crystal & space group & theory & result \\
\hline
La2MgO4 & Pnma & ML-r2SCAN, quasi-harmonic to first order & α$_V$/3 at 300 K (r2SCAN) 8 10⁻⁶/K \\
LaLuSe$_3$ & No. 63 & ML-r2SCAN+rVV10 & average linear thermal expansivity at T = 300 K 10 10⁻⁶/K \\
Mn3Sb2As3Pt7 & I4/mmm & ML-r2SCAN, quasi-harmonic to first order & α$_V$/3 at 300 K (r2SCAN) 11 10⁻⁶/K \\
RbKLiAlF$_6$ & No. 216 & ML-r2SCAN, quasi-harmonic to first order & α$_V$/3 at 300 K (r2SCAN) 30 10⁻⁶/K \\
Nb$_3$Si$_4$Ni$_4$WC$_4$ & No. 26 & ML-r2SCAN, quasi-harmonic to first order & α$_V$/3 at 300 K (r2SCAN) 7 10⁻⁶/K \\
Sr$_3$Ta$_5$Ni$_6$W$_4$ & No. 6 & ML-r2SCAN & average linear thermal expansivity at T = 300 K 8 10⁻⁶/K \\
Th$_3$Ta$_2$ReB$_{12}$ & No. 99 & ML-r2SCAN, quasi-harmonic to first order & α$_V$/3 at 300 K (r2SCAN) 6 10⁻⁶/K \\
YAl$_2$Co$_4$Ni$_5$ & No. 225 & ML-r2SCAN & average linear thermal expansivity at T = 300 K 12 10⁻⁶/K \\
O$_2$Ga & No. 139 & ML-r2SCAN, quasi-harmonic to first order & α$_V$/3 at 300 K (r2SCAN) 7 10⁻⁶/K \\
Sc2AgZn3 & Pmm2 & ML-r2SCAN, quasi-harmonic to first order & α$_V$/3 at 300 K (r2SCAN) 14 10⁻⁶/K \\
V$_2$C & No. 164 & ML-r2SCAN & average linear thermal expansivity at T = 300 K 5 10⁻⁶/K \\
FrNa$_2$PS$_4$ & No. 121 & ML-r2SCAN+rVV10 & average linear thermal expansivity at T = 300 K 25 10⁻⁶/K \\